Surrogate-model predictions for possibly hypothetical materials:

1. Tl(0001) on a TiO2-terminated cubic perovskite-type SrTiO₃(001) substrate: ML-r2SCAN+rVV10 with HSE06 band edges n-type Schottky barrier height 0.17 eV
2. amorphous Co98Ti2 oxide: ML-r2SCAN+rVV10 (remark: a learned potential made the glass) density ρ 5.63 g/cm3
3. BiOI monolayer/ZrSiS interface: ML-r2SCAN+rVV10 with HSE06 band edges (remark: this method failed a lab check) n-type Schottky barrier height 0.03 eV
4. largely disordered Ni₃Zr/a-HfO₂, with 7 interfacial O atoms per nm²: ML-r²SCAN (remark: a learned potential made the glass) rigid work of separation 3.59 J/m^2
5. CrSn2MoPt10 (P4/mmm): ML-PBEsol bulk modulus B 242 GPa
6. MgPd on amorphous SiO2: ML-r²SCAN (remark: a learned potential made the glass; this method failed a lab check) effective gate work function φm,eff 3.50 eV
7. a-GaSiSe (atomic ratio Ga:Si:Se = 4:7:89): an ML model of a learned potential density ρ 3.93 g/cm3
8. monolayer h-BN on Ca2N: ML-r2SCAN+rVV10 with HSE06 band edges (remark: this method failed a lab check) n-type Schottky barrier height 1.95 eV